Rough figures, taken from calculations and perturbed at random.

Question: For a bilayer with WTe2 on top of ZrS2 (remark: unreliable, as it has next to no gap), what is the electron barrier from ZrS2 into WTe2 in approximate r2SCAN+rVV10 with HSE06 band edges? Answer: about 1.33 eV.
Our approximate r2SCAN (VASP, relaxed, spin orbit: False) estimate of the segregation energy relative to the bulk for a-Ti0.33Si0.67/Si (contact sample 4, dopant: In_Si, plane 2, site 2, NN: 4 Si) is -0.7 eV.
Our approximate HSE06 estimate of the transition level (1-/3-) below Ec for the B-O pair (B_Si–O_i) in β-Si3N4 (P6_3/m, No. 176) (remark: the host may rearrange around B_Si–O_i(-3); B_Si–O_i can rearrange into a lower defect) is 2.6 eV.
Evaluating the interface segregation energy with respect to a bulk-like site in Si0.75Ge0.25 for nitrogen substituted for germanium or silicon at the interface of Si0.75Ge0.25 grown on Si(110) (sheet concentration of 1.19×10¹⁴ atoms/cm²) (remark: another sort of site lies lower; the alloy is an ordered stand-in) with approximate HSE06 gives about 0.03 eV.
The approximate HSE06 + SOC functional places the segregation energy relative to the bulk for S in a void of the film (site 3, with 1 Ti and 4 Si as neighbours) at a contact of amorphous Ti0.50Si0.50 on Si, sample 6 at about -1.81 eV.
We consider the Cu Σ13(510) GB (structure 2) with one O interstitial at site 2, for which the approximate r2SCAN mean segregation energy ΔE_seg per point defect is -0.86 eV.
What does approximate r2SCAN give for the lowest calculated energy vs. the NN pair (charge -4, separation 4.8 Å) of the C-Mg pair (CO–MgHf) in o-HfO2 (Pca2_1, No. 29)? about 0.2 eV.
Using approximate r2SCAN+rVV10, we find that the work per unit area to rigidly separate the interface for 1L TiS3 on an Au(111) electrode is 0.2 J/m2.
For Si migration by the vacancy mechanism in ZnS (F-43m, zinc-blende, on Zn's site, paired with a vacancy of Zn, charge 0), we find the approximate HSE06 highest transition-state energy among solute hops to be 2.42 eV.
With exchange and correlation described by approximate HSE06, the transition level (5+/4+) below Ec for the Ca-N pair (CaAl–NO) in corundum (Al2O3) (remark: Ca_Al–N_O(+5) may not be converged; Ca_Al–N_O(+4) can rearrange into a lower defect; Ca_Al–N_O(+4) may not be converged; the host may rearrange around Ca_Al–N_O(+4)) is about 7.71 eV.
Entry for the Mo-Si pair (MoIn–SiIn) in bixbyite In2O3: approximate HSE06 pairing energy for neutral pair from neutral constituents (> 0 is attractive) = about 0.07 eV.
Using approximate HSE06, we find that the metastable double donor level (2+/1+) below Ec for F on O's site next to interstitial H in α-quartz SiO2 (P3221) is about 2.9 eV.
For P6_3/mmc Mo2GaC(0001) on top of P2_1/m Bi2In4S9(001) (remark: this method failed a lab check: a barrier's change between two metals on one substrate), we find the approximate r2SCAN+rVV10 with HSE06 band edges Schottky barrier height for electrons to be 0.3 eV.
Approximate HSE06 puts the pairing energy for neutral pair from neutral constituents (> 0 is attractive) for In on Ga's site next to S on As's site in zinc-blende GaAs (F-43m) at about 0.40 eV.
At the approximate HSE06 level, the interface segregation energy with respect to a bulk-like site in In0.25Ga0.75As for In0.25Ga0.75As on (001) GaAs with Sb substitution for As at the interface (sheet concentration of 1.56×10¹⁴ atoms/cm²) is about -0.1 eV.
The approximate r2SCAN electron barrier from GaN into In0.25Ga0.75N for the In0.25Ga0.75N/GaN(0001) interface is -0.52 eV.
